Estimates for ideal, clean interfaces

- film of Pnma Pt<sub>3</sub>Ge<sub>2</sub>(100) on Pm-3m Ca<sub>3</sub>BiN(110): ML-r²SCAN+rVV10 (remark: this method failed a lab check: work of separation) work of separation 1.94 J/m²
- I4/mcm SrS2(001) on I4/mmm Cs2HgO2(001): ML-r²SCAN+rVV10 work of separation 0.28 J/m²
- film of P4/mbm Hf<sub>3</sub>Si<sub>2</sub>(111) on P2<sub>1</sub>3 RuSi(110): ML-r²SCAN+rVV10 (remark: this method failed a lab check: work of separation) work of separation 3.96 J/m²
- film of I-42d AgInS<sub>2</sub>(110) on R-3m CsICl<sub>2</sub>(01-12): ML-r²SCAN+rVV10 work of separation 0.36 J/m²
- film of P4<sub>2</sub>/n Hf<sub>3</sub>Ge(100) on Fm-3m CaO(100): ML-r²SCAN+rVV10 (remark: this method failed a lab check: work of separation) work of separation 1.15 J/m²
- film of P2<sub>1</sub>/c Co<sub>2</sub>Al<sub>9</sub>(001) on P4/mmm PdHg(111): ML-r²SCAN+rVV10 work of separation 3.19 J/m²
- film of Pm-3m SrMnO<sub>3</sub>(110) on Fm-3m CdF<sub>2</sub>(110): ML-r²SCAN+rVV10 work of separation 1.41 J/m²
- I4/mmm In(101) on Cmcm Zr3AlN(001): ML-r²SCAN+rVV10 work of separation 2.28 J/m²
- P-6m2 LiPd(10-11) on Fm-3m GeTe(111): ML-r²SCAN+rVV10 (remark: this method failed a lab check: work of separation) work of separation 1.75 J/m²
- Cmcm Fe3Al2Si4(001) on P6422 TaSi2(10-11): ML-r²SCAN+rVV10 work of separation 3.63 J/m²
- film of P6<sub>3</sub>/mmc Ti(0001) on Fm-3m Pb(111): ML-r²SCAN+rVV10 work of separation 2.46 J/m²
- film of Pm-3m NbRh<sub>3</sub>(100) on P-6m2 WN(0001): ML-r²SCAN+rVV10 work of separation 5.97 J/m²
- Pt(111) on top of LaGaO<sub>3</sub>(010): ML-r²SCAN+rVV10 (remark: this method failed a lab check: a work of adhesion's change between two substrates) work of separation 2.03 J/m²
- film of P6/mmm LaZn<sub>5</sub>(0001) on R-3m Bi(0001): ML-r²SCAN+rVV10 work of separation 0.91 J/m²
- F-43m GaN(111)B on 4H SiC(0001)B: ML-r²SCAN+rVV10 work of separation 4.02 J/m²
- film of P-3m1 Er<sub>2</sub>O<sub>2</sub>Se(0001) on Fm-3m PbTe(100): ML-r²SCAN+rVV10 work of separation 0.51 J/m²
- film of P4<sub>2</sub>/mnm CrO<sub>2</sub>(110) on Pm-3m Po(100): ML-r²SCAN+rVV10 work of separation 1.29 J/m²
- film of P6<sub>3</sub>/mmc SrAgP(10-14) on Cmc2<sub>1</sub> BaZnF<sub>4</sub>(010): ML-r²SCAN+rVV10 work of separation 0.6 J/m²
- film of P6<sub>3</sub>/mmc Hf<sub>3</sub>Al<sub>3</sub>C<sub>5</sub>(0001) on I4<sub>1</sub>/amd LuPO<sub>4</sub>(100): ML-r²SCAN+rVV10 (remark: this method failed a lab check: work of separation) work of separation 1.66 J/m²
- film of I4/mcm Hf<sub>2</sub>Si(001) on Im-3m Nb(110): ML-r²SCAN+rVV10 work of separation 3.92 J/m²
- film of Pm-3m Cu<sub>3</sub>Au(100) on P2<sub>1</sub>/c Pt<sub>5</sub>Se<sub>4</sub>(001): ML-r²SCAN+rVV10 work of separation 2.05 J/m²
- P6/mmm ThNi2(0001) on P21/c HfO2(10-1): ML-r²SCAN+rVV10 (remark: this method failed a lab check: work of separation) work of separation 1.92 J/m²
- film of R-3m Ti<sub>8</sub>C<sub>5</sub>(0001) on R-3m CdCl<sub>2</sub>(0001): ML-r²SCAN+rVV10 (remark: this method failed a lab check: work of separation) work of separation 2.24 J/m²
- film of Pm-3m HoRh(110) on Fm-3m PrH<sub>2</sub>(110): ML-r²SCAN+rVV10 work of separation 1.91 J/m²